Surrogate-model predictions

HfO2 (hafnium dioxide) (Pca21, #29), In hopping between interstitial positions, polar orthorhombic, singly positive by ML-r2SCAN meta-GGA => migration barrier 1.67 eV
SiC (carborundum) (P63mc, #186), diffusion of the Na_Si-Va_Si complex, 4H, singly positive by ML-estimated HSE06 hybrid DFT => migration barrier 5.04 eV